These calculated values have been blurred a little, so none is exact

4H-silicon carbide (space group P6_3mc, #186), defect pair of a S dopant on a C site and a S dopant on a C site by approximate HSE06 -> binding energy (positive if they attract) (S_C(0) + S_C(+1) → S_C–S_C(+1)) -0.07 eV
Si2N2O (space group Cmc21), vacancy of O next to interstitial H by approximate HSE06 -> binding energy (positive if they attract) (v_O(-1) + H_i(-1) → v_O–H_i(-2)) 0.48 eV